ML estimates for known or invented materials (not simulated directly)

ML-HSE06 on a learned potential's paths gives fluorine vacancy diffusion in ThRbS₂F [P2₁/m, monoclinic] (ion charge: -1, path: the easiest) an activation energy for migration of 0.87 eV.
ML-r2SCAN+rVV10 predicts that a film of MoSi2-type OsAl₂(001) on rhombohedral LaAlO₃(0001), fit 4 (remark: this method failed a lab check) has an ideal work of separation of 1.62 J m-2.
ML-DFT (r2SCAN) predicts that the Ge–Mg exchange defect in MgCu₂GeP₄ [I-4, tetragonal] (charge: 0) has a formation energy of a pair of neighbouring anti-site defects of 0.88 eV.
ML-DFT (r2SCAN) predicts that Ca₂Pa₃Ga₁₀Si₁₂Rh₃ [P2₁, monoclinic] has a bulk elastic modulus of 107 GPa.
ML-DFT (r2SCAN) predicts that CuMg₇Li₉Rb₇Br₁₇Cl₁₄ [P-1, triclinic] has a κL (avg., isotopically pure, 300 K, r2SCAN-BTE) of 0.46 W m⁻¹ K⁻¹.
ML-DFT (r2SCAN) predicts that the (100) surface plane of CoYGe₃ [I4/mmm, tetragonal] has a r²SCAN ΔE_ads(H) of -0.50 eV.
ML-RPBE predicts that the (111) surface plane of BiNiMg [P4/nmm, tetragonal] has a DFT-RPBE adsorption energy E_ads of N of 0.42 eV.
an ML model of the study of adsorption in HSE06 (starting from r2SCAN's structures) predicts that the (0001) surface of Pd2Al2Ge [P-3m1] has an adsorption energy E_ads of H at the HSE06 level of -0.05 eV.
ML-DFT (r2SCAN) predicts that a neutral oxygen vacancy in IrAu₂O₆ [Fm-3m, cubic] (oxygen chemical potential at its upper limit) has a ΔEf of 0.81 eV.
ML-DFT (r2SCAN) gives Cd₂SeTe(110) contacted by Pt₂Ga₃ an interfacial energy of 0.73 J m-2.
ML-DFT (r2SCAN) predicts that glassy iron-germanium-boron-carbon (50 at.% Fe, 17 at.% Ge, 26 at.% B and 7 at.% C) (remark: a learned potential made the glass; the modulus is about 15% above a fully relaxed glass's) has a Young modulus of 157 GPa.
ML-r2SCAN+rVV10 with HSE06 band edges predicts that a nickel dopant on an indium site in ordered AgInTe₀.₅Se₁.₅ [C2, monoclinic] (remark: further charges may be stable) has a (0/-1) charge transition level above the VBM of 0.42 eV.